Surrogate-model predictions (not simulated directly)

[ML-r²SCAN] amorphous SiO2/HfO2 with a mixed-oxide dipole layer (50% Ga, 50% Sr) (remark: a learned potential made the glass; this method failed a lab check; the HfO2 is largely crystalline): threshold voltage shift ΔV_th = -0.62 V
[ML-r²SCAN] amorphous SiO2/HfO2 with a mixed-oxide dipole layer (75% Mg, 25% Tl) (remark: a learned potential made the glass; this method failed a lab check; the HfO2 is largely crystalline): threshold voltage shift ΔV_th = -0.61 V
[ML-r²SCAN] amorphous SiO2/HfO2 with an oxide layer of 75% C and 25% V (remark: a learned potential made the glass; this method failed a lab check; the HfO2 is largely crystalline): threshold voltage shift ΔV_th = -0.45 V
[ML-r²SCAN] amorphous SiO2/HfO2 with a mixed-oxide dipole layer (75% Pr, 25% V) (remark: a learned potential made the glass; this method failed a lab check; the HfO2 is largely crystalline): threshold voltage shift ΔV_th = -0.46 V
[ML-r²SCAN] amorphous SiO2/HfO2 with a mixed-oxide dipole layer (75% Ta, 25% Al) (remark: a learned potential made the glass; this method failed a lab check; the HfO2 is largely crystalline): threshold voltage shift ΔV_th = -0.03 V
[ML-r²SCAN] amorphous SiO2/HfO2 with a mixed-oxide dipole layer (50% Ag, 50% Nb) (remark: a learned potential made the glass; this method failed a lab check; the HfO2 is largely crystalline): threshold voltage shift ΔV_th = -0.64 V
[ML-r²SCAN] amorphous SiO2/HfO2 with an oxide layer of 50% Li and 50% Ti (remark: a learned potential made the glass; this method failed a lab check; the HfO2 is largely crystalline): threshold voltage shift ΔV_th = -0.63 V
[ML-r²SCAN] amorphous SiO2/HfO2 with a mixed-oxide dipole layer (75% Sc, 25% C) (remark: a learned potential made the glass; this method failed a lab check; the HfO2 is largely crystalline): threshold voltage shift ΔV_th = -0.18 V
[ML-r²SCAN] amorphous SiO2/HfO2 with an oxide layer of 50% Ce and 50% In (remark: a learned potential made the glass; this method failed a lab check; the HfO2 is largely crystalline): threshold voltage shift ΔV_th = -0.34 V
[ML-r²SCAN] amorphous SiO2/HfO2 with a mixed-oxide dipole layer (50% La, 50% Ce) (remark: a learned potential made the glass; this method failed a lab check; the HfO2 is largely crystalline): threshold voltage shift ΔV_th = -0.54 V
[ML-r²SCAN] amorphous SiO2/HfO2 with an oxide layer of 75% Tb and 25% Pm (remark: a learned potential made the glass; this method failed a lab check; the HfO2 is largely crystalline): threshold voltage shift ΔV_th = -0.45 V
[ML-r²SCAN] amorphous SiO2/HfO2 with a mixed-oxide dipole layer (50% Tm, 50% Ho) (remark: a learned potential made the glass; this method failed a lab check; the HfO2 is largely crystalline): threshold voltage shift ΔV_th = -0.29 V
[ML-r²SCAN] amorphous SiO2/HfO2 with a mixed-oxide dipole layer (75% Ti, 25% Lu) (remark: a learned potential made the glass; this method failed a lab check; the HfO2 is largely crystalline): threshold voltage shift ΔV_th = -0.06 V
[ML-r²SCAN] amorphous SiO2/HfO2 with a mixed-oxide dipole layer (75% Mo, 25% B) (remark: a learned potential made the glass; this method failed a lab check; the HfO2 is largely crystalline): threshold voltage shift ΔV_th = -0.23 V
[ML-r²SCAN] amorphous SiO2/HfO2 with a mixed-oxide dipole layer (50% Po, 50% Y) (remark: a learned potential made the glass; this method failed a lab check; the HfO2 is largely crystalline): threshold voltage shift ΔV_th = -0.74 V
[ML-r²SCAN] amorphous SiO2/HfO2 with an oxide layer of 75% Tb and 25% Po (remark: a learned potential made the glass; this method failed a lab check; the HfO2 is largely crystalline): threshold voltage shift ΔV_th = -0.70 V
[ML-r²SCAN] amorphous SiO2/HfO2 with a mixed-oxide dipole layer (75% Po, 25% V) (remark: a learned potential made the glass; this method failed a lab check; the HfO2 is largely crystalline): threshold voltage shift ΔV_th = -0.86 V
[ML-r²SCAN] amorphous SiO2/HfO2 with an oxide layer of 50% Hg and 50% Y (remark: a learned potential made the glass; this method failed a lab check; the HfO2 is largely crystalline): threshold voltage shift ΔV_th = -0.69 V
[ML-r²SCAN] amorphous SiO2/HfO2 with an oxide layer of 50% Hg and 50% Mo (remark: a learned potential made the glass; this method failed a lab check; the HfO2 is largely crystalline): threshold voltage shift ΔV_th = -0.66 V
[ML-r²SCAN] amorphous SiO2/HfO2 with an oxide layer of Sn, at 3.6×10¹⁴ cations/cm² (remark: a learned potential made the glass; this method failed a lab check; the HfO2 is largely crystalline): threshold voltage shift ΔV_th = -0.02 V
[ML-r²SCAN] SiO2/HfO2 (amorphous, dipole layer: Zr oxide) (remark: a learned potential made the glass; this method failed a lab check; the HfO2 is largely crystalline): threshold voltage shift ΔV_th = -0.09 V
[ML-r²SCAN] amorphous SiO2/HfO2 with a mixed-oxide dipole layer (50% Ga, 50% Y) (remark: a learned potential made the glass; this method failed a lab check; the HfO2 is largely crystalline): threshold voltage shift ΔV_th = -0.17 V
[ML-r²SCAN] amorphous SiO2/HfO2 with an oxide layer of 75% Tl and 25% W (remark: a learned potential made the glass; this method failed a lab check; the HfO2 is largely crystalline): threshold voltage shift ΔV_th = -0.98 V
[ML-r²SCAN] BO_x-inserted amorphous SiO2/HfO2 at a cation dose of 10.9×10¹⁴ cm⁻² (remark: a learned potential made the glass; this method failed a lab check; the HfO2 is largely crystalline): threshold voltage shift ΔV_th = -0.14 V